Values estimated by a neural network for possibly hypothetical materials (not calculations)

Calculations on amorphous silicon oxynitride (N/(N+O) = 0.25) with ML-r²SCAN with HSE06's shift (remark: a learned potential made the glass; this method failed a lab check) yield a predicted E$_{g}$ (Tauc) of 5.62 eV.
Calculations on amorphous Ta73Fe27 oxide with ML-r²SCAN with HSE06's shift (remark: a learned potential made the glass; this method failed a lab check) yield a predicted E$_{g}$ (Tauc) of 4.42 eV.
With ML-r²SCAN with HSE06's shift, we obtain for amorphous As$_{0.62}$Te$_{0.32}$Si$_{0.06}$ (remark: a learned potential made the glass; this method failed a lab check) a predicted E$_{g}$ (Tauc) of 0.73 eV.
Calculations on amorphous zirconium hafnium silicon oxynitride (Hf/(Zr+Hf+Si) = 0.27, Si/(Zr+Hf+Si) = 0.16, N/(N+O) = 0.1) with ML-r²SCAN with HSE06's shift (remark: a learned potential made the glass; this method failed a lab check) yield a predicted E$_{g}$ (Tauc) of 4.26 eV.